Machine-learned estimates follow: all values approximate what the named method would give, and none is a calculation or measurement. Some random noise has been added.

Within surrogate HSE06, the pair binding energy for a pair of adjacent defects in SrTiO3 comprising Bi occupying one O site and the O monovacancy (remark: all defects neutral) comes to 2.7 eV.
Entry for the interface between TiN(001) and ζ-Fe2N-type Mo2C(111) containing H impurities at 1.2e15 cm⁻² (remark: this method has passed no lab check, and failed one on pairs that react): surrogate r2SCAN+rVV10 relaxed separation work = 1.61 J/m2.
Based on surrogate r2SCAN, the segregation energy per atom (most stable interface position minus a position inside the semiconductor) for a substitutional Ge atom located at the Si(001)/PtIn2 boundary (remark: an idealized interface) is estimated at 0.03 eV.
Checked the surrogate HSE06 pair binding energy for the 1NN complex of the Ag-on-Si substitution with interstitial H in SiO2 (remark: all defects neutral) and got about 5.5 eV.
The surrogate r2SCAN functional places the bulk-to-interface transfer energy (dopant energy at the best interface site minus that in the semiconductor) for amorphous Dy2O3 on SiGe(001) with the In_Si substitutional defect at the interface (remark: an idealized interface; a learned potential made the glass) at about 0.0 eV.
With exchange and correlation described by surrogate r2SCAN, the segregation energy for an interstitial Zn atom at the buried interface of CaPb3-covered Si(001) (remark: an idealized interface) is about -2.1 eV.
